Surrogate-model predictions

Calculations on GaIr$_{4}$MgZn$_{2}$ (space group P4/mmm) with ML-r2SCAN yield a reflectivity at the dip wavelength of 36.8 %.
Calculations on N$_{5}$Sc$_{4}$ (space group I4/m) with ML-r2SCAN yield a reflectivity at the dip wavelength of 16.9 %.
Calculations on MnNSc$_{2}$Zn (space group P4/mmm) with ML-r2SCAN yield a reflectivity at the dip wavelength of 42.3 %.
With ML-r2SCAN, we obtain for CuGaNb (space group I4mm) a reflectivity at the dip wavelength of 45.0 %.
With ML-r2SCAN, we obtain for AgCrIr$_{2}$ (space group Pmma) a reflectivity at the dip wavelength of 60.8 %.
With ML-r2SCAN, we obtain for N$_{6}$Ti$_{3}$V$_{3}$Y$_{2}$ (space group C2/m) a reflectivity at the dip wavelength of 43.6 %.
Calculations on C$_{4}$ScTa$_{3}$ (space group Cmmm) with ML-r2SCAN yield a reflectivity at the dip wavelength of 28.2 %.
With ML-r2SCAN, we obtain for Sc4ZnAsN2 (space group P-6m2) a reflectivity at the dip wavelength of 33.0 %.
Calculations on IrPdTi$_{2}$ (space group Cmcm) with ML-r2SCAN yield a reflectivity at the dip wavelength of 46.4 %.
Calculations on ordered SrAg$_{2}$Si$_{0.5}$Ge$_{1.5}$ (space group P-4m2) with ML-r2SCAN yield a reflectivity at the dip wavelength of 28.4 %.
Calculations on Au$_{4}$Ga$_{3}$Sc$_{2}$ (space group C2/m) with ML-r2SCAN yield a reflectivity at the dip wavelength of 51.6 %.
Calculations on Ca$_{2}$IrZn (space group R3m) with ML-r2SCAN+rVV10 yield a reflectivity at the dip wavelength of 45.0 %.